Estimated by a model fitted to DFT

We ran estimated r2SCAN+rVV10 on rutile IrO2 (100) on bcc Na (110) and found that its work of separation (WoS) is 2.35 J/m².

We ran estimated r2SCAN+rVV10 on pyrite-type PdAs2 (100) on cubic SrS (100) (remark: this method failed a lab check: work of separation) and found that its work of separation (WoS) is 0.64 J/m².

When bcc W (110) on trigonal SrSb2O6 (11-20) is calculated with estimated r2SCAN+rVV10 (remark: this method failed a lab check: work of separation), the work of separation (WoS) is 3.39 J/m².

We ran estimated r2SCAN+rVV10 on orthorhombic Ru2Si (010) on B2 VTc (110) and found that its work of separation (WoS) is 5.85 J/m².

When δ-MoN-structured MoN (10−10) covered by Ce (001) is calculated with estimated r2SCAN+rVV10 (remark: this method has passed no lab check, and failed one on pairs that react), the interfacial cleavage energy is 3.17 J/m².

We ran estimated r2SCAN+rVV10 on tetragonal Cr5B3 (001) on rhombohedral La4Ti3O12 (10-14) (remark: this method failed a lab check: work of separation) and found that its work of separation (WoS) is 1.86 J/m².

When rhombohedral PdCoO2 (01-12) on rhombohedral NaLuS2 (0001) is calculated with estimated r2SCAN+rVV10 (remark: this method failed a lab check: work of separation), the work of separation (WoS) is 0.59 J/m².

We ran estimated r2SCAN+rVV10 on C2/m CuAl(10-1) on Pnnm RuSb2(010) (remark: this method failed a lab check: work of separation) and found that its work of separation (WoS) is 1.61 J/m².

When trigonal Ta2C (0001) on cubic MgPd (110) is calculated with estimated r2SCAN+rVV10, the work of separation (WoS) is 3.47 J/m².

We ran estimated r2SCAN+rVV10 on rock-salt GdSb (100) on tetragonal AgTaF6 (001) (remark: this method failed a lab check: work of separation) and found that its work of separation (WoS) is 1.32 J/m².

We ran estimated r2SCAN+rVV10 on rock salt-structured ZrN (001) covered by CuAu (101) (remark: this method has passed no lab check, and failed one on pairs that react) and found that its interfacial cleavage energy is 2.34 J/m².

When P-62m TaN(10-10) on Fm-3m SrCl2(110) is calculated with estimated r2SCAN+rVV10 (remark: this method failed a lab check: work of separation), the work of separation (WoS) is 1.02 J/m².

When rock-salt TbAs (100) on orthorhombic V2B3 (111) is calculated with estimated r2SCAN+rVV10, the work of separation (WoS) is 2 J/m².

We ran estimated r2SCAN+rVV10 on hexagonal NbN (10-11) on fcc Co (110) and found that its work of separation (WoS) is 3.76 J/m².

We ran estimated r2SCAN+rVV10 on hexagonal Ru (0001) on hexagonal HfB2 (10-11) and found that its work of separation (WoS) is 4.57 J/m².

We ran estimated r2SCAN+rVV10 on P63/mmc V2GaC(0001) on P2/c ScTaO4(010) (remark: this method failed a lab check: work of separation) and found that its work of separation (WoS) is 2.03 J/m².

We ran estimated r2SCAN+rVV10 on hexagonal Ta2GaC (0001) on tetragonal Cu2HgGeS4 (001) (remark: this method failed a lab check: work of separation) and found that its work of separation (WoS) is 3.29 J/m².

When cubic Ir (111) on cubic Na2S (110) is calculated with estimated r2SCAN+rVV10 (remark: this method failed a lab check: work of separation), the work of separation (WoS) is 1.31 J/m².

We ran estimated r2SCAN+rVV10 on hexagonal NiSb (10-11) on tetragonal ThOTe (001) (remark: this method failed a lab check: work of separation) and found that its work of separation (WoS) is 0.99 J/m².

We ran estimated r2SCAN+rVV10 on sinoite-structured Si2N2O (110) covered by Sn (100) (remark: this method failed its lab check) and found that its interfacial cleavage energy is 1.08 J/m².

We ran estimated r2SCAN+rVV10 on fcc Al (110) on cubic Ni3Ge (110) and found that its work of separation (WoS) is 4.5 J/m².

When orthorhombic Sr2Si (001) on hexagonal BeO (10-10) is calculated with estimated r2SCAN+rVV10, the work of separation (WoS) is 0.91 J/m².

When bcc W (110) on tetragonal Nb3Si (110) is calculated with estimated r2SCAN+rVV10, the work of separation (WoS) is 5.7 J/m².

When P63/mmc Lu(10-10) on P6/mmm LaZn5(10-10) is calculated with estimated r2SCAN+rVV10, the work of separation (WoS) is 3.03 J/m².